We used a machine-learned model to estimate what the named method would give for every value below; these are not calculations or measurements. Some random noise has been added.

The value we adopt for the ML-predicted r²SCAN+rVV10 relaxed work of separation (impurity left on the energetically preferred surface) of the Ag(111)/N-terminated Ta2N(-12-11) (ε-Fe2N structure) stack with P at an areal density of 10.8 nm^-2 between the layers (remark: this method has passed no lab check, and failed one on pairs that react) is about 1.4 J m⁻².
In the ML-predicted r2SCAN description of an overlayer of Pt(111) on Al2SiO5(101) (andalusite structure) with S at a coverage of 0.58 ML at the buried interface (remark: not checked against measurements), the relaxed work of separation (impurity left on the energetically preferred surface) is about 0.23 J m⁻².
Applied to the interface between Pd(111) and PtCoO2(01-12) (delafossite structure) containing F impurities at 1.2e15 cm⁻² (remark: this method has passed no lab check, and failed one on pairs that react), ML-predicted r²SCAN+rVV10 gives the work of separation after relaxation as about 2.5 J m⁻².
Checked the ML-predicted r2SCAN relaxed separation work (lower of the values for leaving the impurity on the film or on the substrate) for an interface holding 4.8 H atoms per square nanometre between TiN(001) and Ta2C(01-11) (anti-CdI2 structure) (remark: not checked against measurements) and got about 1.31 J m⁻².
The value we adopt for the ML-predicted r2SCAN relaxed separation work of TiAl(101) on HfO2(110) (polar orthorhombic hafnia structure) with 2.1 Cl atoms per square nanometre where the two meet (remark: not checked against measurements) is 0.67 J m⁻².
The entry for the In(101)/Al-terminated V2AlC(0001) (211 MAX structure) junction incorporating 9.3 atoms of Mn per square nanometre (remark: not checked against measurements) records the ML-predicted r2SCAN relaxed work of separation (impurity left on the energetically preferred surface) as 2.0 J m⁻².
According to ML-predicted r²SCAN+rVV10, the interfacial work of separation (both surfaces relaxed, impurity retained by the one that binds it more strongly) for the Sn(100)/Pd2Si(10-11) (Fe2P structure) boundary decorated with O at a coverage of 3/4 ML (remark: this method has passed no lab check, and failed one on pairs that react) equals 1.5 J m⁻².
The ML-predicted r2SCAN number for the relaxed work of separation of MoSi-terminated Mo3Si(001) (A15 structure) covered first with 1.3e15 atoms/cm² of B and then with In(101) (remark: not checked against measurements) is about 1.17 J m⁻².
ML-predicted r2SCAN relaxed adhesion energy (work per area to split the interface, minimized over which surface keeps the impurity) for the NiAl(110)-on-TiO2-terminated SrTiO3(001) (cubic perovskite structure) interface carrying 13.2 atoms/nm² of Cl (remark: not checked against measurements): about 0.1 J m⁻².
In the ML-predicted r²SCAN+rVV10 description of Ir(111)/ZnTiO3(0001) (ilmenite structure) with 4.5 atoms of Ti per square nanometre between film and substrate (remark: this method failed a lab check: a work of adhesion's change between two substrates), the relaxed work of adhesion is about 3.4 J m⁻².
ML-predicted r2SCAN | LaScO3(100) (orthorhombic perovskite structure) covered first with 1/3 ML of Ti and then with Cu(111) (remark: not checked against measurements) | relaxed interfacial work of separation | 1.89 J m⁻²
Note that the ML-predicted r2SCAN relaxed work of separation (cost per unit area of detaching the film, with the impurity on the more favourable face) for Ru(0001) deposited over Al at 2/3 monolayer coverage on BaO-terminated BaZrO3(001) (cubic perovskite structure) (remark: not checked against measurements) is about 0.7 J m⁻².
